Estimates, from a fitted model

For each compound: ML-estimated bandgap [eV]; ML-estimated modulus of compression [GPa]
FeC5IO5: 3.6 15.3
BaV₂Co₀.₁₂Cu₁.₈₈O₈: 1.7 59
Cs₂GeCuS₃: 2.6 19.5
CuZn(GeO3)2: 3.1 107
Ga1.6Na0.14O2.86: 4.6 163
La₃LiSnSe₇: 1.9 48.7
CeNF: 2.2 129
tetragonal ordered HgSi₀.₅Ge₀.₅P₂ (I4̄): 1.4 88